crystal & space group & system & functional & remark & result \\
\hline
NaPd2 & P6_3/mmc, hexagonal & - & ML-r2SCAN meta-GGA & - & estimated E_gap 0.00 eV \\
MgSe1−xTex (x = 0.75)–HgxMg1−xTe (x = 0.125) heterointerface (substrate: Zn0.375Cd0.625Te(001)) & - & - & ML-HSE06+SOC & this method failed a lab check & valence band offset Ev(MgSe0.25Te0.75) − Ev(Hg0.125Mg0.875Te) -0.28 eV \\
SnMo(LuO4)2(011) & P2_1/m, monoclinic & from the bulk band edges & ML-HSE06 hybrid DFT & - & IP 8.32 eV \\
Sr2SiO4 & P-1 & - & ML-r²SCAN, without spin-orbit coupling, over all directions & - & average electron effective mass 0.47 m_0 \\
YMgPd2In2 & P-3m1 & - & ML-r2SCAN meta-GGA & - & plasma energy ħω_p 5.55 eV \\
melt-quenched amorphous Se-In-Ge-As (20 at.% In, 16 at.% Ge and 7 at.% As, balance Se) & - & - & ML-r²SCAN+rVV10 & a learned potential made the glass & ΔEf -0.35 eV per atom \\
CoSn2(101) (I4/mcm)/Cu3NbSe4(100) (P-43m) stack & - & - & ML-r²SCAN+rVV10 with HSE06 band edges & this method failed a lab check & electron Schottky barrier 0.86 eV \\
Ag2InGaTe4 & I-4, tetragonal & P incorporated on the Te sublattice & ML-HSE06 hybrid DFT & further charges may be stable & (0/-1) defect level above the top of the valence band 0.08 eV \\